formula, method, remark, predicted bandgap energy with band tails included [eV]
glassy silicon lanthanum yttrium oxynitride (Si₀.₄₈La₀.₃Y₀.₂₂O₁.₁₆N₀.₃₈₇), ML-r2SCAN, a learned potential made the glass, 3.37